Estimates for ideal, clean interfaces

Hf(101̄1) [P6₃/mmc] covered by LaMg(110) [Pm3̄m] was studied in ML-r2SCAN+rVV10, where its work of separation (WoS) equals 2.4 J/m^2. Within ML-r2SCAN+rVV10, Cmcm ZrSi2(010) on P4/mmm FePt(100) is found to have a work of separation (WoS) of 4.37 J/m^2. Within ML-r2SCAN+rVV10, Y₂C(0001) [R3̄m] covered by NbGa₃(001) [I4/mmm] is found to have a work of separation (WoS) of 2.79 J/m^2. P63/mmc Pm(0001) on F-43m ThNiSn(110) was studied in ML-r2SCAN+rVV10 (remark: this method failed a lab check: work of separation), where its work of separation (WoS) equals 2.39 J/m^2. Within ML-r2SCAN+rVV10, P-3m1 Zr5Te6(11-20) on R-3m Ge4As2Te7(0001) (remark: this method failed a lab check: work of separation) is found to have a work of separation (WoS) of 0.85 J/m^2. YB₁₂(110) [Fm3̄m] covered by ZrRu(110) [Pm3̄m] was studied in ML-r2SCAN+rVV10, where its work of separation (WoS) equals 4.35 J/m^2. Pm-3m YZn(100) on P4/mbm RbAlF4(001) was studied in ML-r2SCAN+rVV10 (remark: this method failed a lab check: work of separation), where its work of separation (WoS) equals 0.22 J/m^2. Within ML-r2SCAN+rVV10, TiSi(001) [Pnma] covered by HfB₂(0001) [P6/mmm] is found to have a work of separation (WoS) of 3.86 J/m^2. Within ML-r2SCAN+rVV10, Ca₂Ge(011) [Pnma] covered by NbRuSb(110) [F4̄3m] is found to have a work of separation (WoS) of 1.75 J/m^2. the interface between Al₃Sc(111) and ZnO(112̄0) was studied in ML-r2SCAN+rVV10 (remark: this method failed a lab check: a work of adhesion's change between two substrates), where its interfacial cleavage energy equals 1.97 J/m^2. Ti₈C₅(011̄5) [R3̄m] covered by MoP₂(010) [Cmc2₁] was studied in ML-r2SCAN+rVV10, where its work of separation (WoS) equals 2.83 J/m^2. P63/mmc Mg(10-10) on I-42d CuBSe2(101) was studied in ML-r2SCAN+rVV10 (remark: this method failed a lab check: work of separation), where its work of separation (WoS) equals 1.15 J/m^2.